Properties predicted by machine learning for possibly hypothetical materials (not first-principles results):

We ran ML-r²SCAN on MgSc₂S₄ (magnesium scandium sulfide) in Imma and found that its vibrational free energy (100 K) is 41 meV/atom.

We ran ML-r²SCAN+rVV10 with HSE06 band edges on the SrAl₄O₇(100)/PbS(110) interface and found that its conduction offset (film less substrate) is 2.4 eV.

When LiZnInF₆ in P3̄1c (at 300 K) is calculated with ML-r²SCAN, the lattice thermal conductivity in 100 nm grains is 2.8 W/(m K).

When the interface between Ni(111) and Co-ended FeSi-structured CoSi(111) is calculated with ML-r²SCAN+rVV10 (remark: this method failed a lab check), the work of adhesion (at most twice the metal's surface energy) is 3.8 J/m².

When NaYb(NH₂)₄ in C2/c is calculated with ML-r²SCAN, the net magnetic moment is 0.02 μB/atom.

When Sr2YInN in P4/mmm is calculated with ML-r²SCAN+rVV10, the states at Fermi level is 0.53 per eV per atom.

We ran ML-r²SCAN with spin–orbit coupling on Cs₂PuI₆ in Fm3̄m and found that its valence spin splitting coefficient α is 0.000 eV Å.

We ran ML-r²SCAN on a (111̄)-oriented surface of Y₇V₆InC₂N₈ in P2₁/m and found that its tensile surface stress averaged over directions is 1.4 N/m.

We ran ML-r²SCAN+rVV10 shifted to the HSE06 gap on Tl₂SBr₆ in Fm3̄m and found that its refractive index at long wavelengths is 2.6.

We ran ML-r²SCAN on SrMg₂PtGa in I4mm and found that its hydrostatic bulk modulus is 56 GPa.

When La₂AgIr in P4/mmm is calculated with ML-r²SCAN, the wavelength (dip in reflectance) is 635 nm.

We ran ML-r²SCAN on Y₂Ni₃CuGa₄ in P4̄m2 and found that its bulk over shear modulus is 4.0.

We ran ML-r²SCAN+U on CaFe₃O(AsO₄)₃ in P2₁/m and found that its predicted least direct gap slope with log volume is -0.4 eV.

We ran ML-r²SCAN on ScAg₂Zn₂ in Cm and found that its resistivity times mean free path along worst axis is 20 ×10⁻¹⁶ Ω m².

We ran ML-r²SCAN on Hf3Al3Co2Si3Ir7Rh2 in Cmmm and found that its states at the Fermi level is 0.25 per eV per atom.

When Ta₂₀VW₃C₁₂ in P3₁21 is calculated with ML-r²SCAN, the vibrational free energy (50 K) is 58 meV/atom.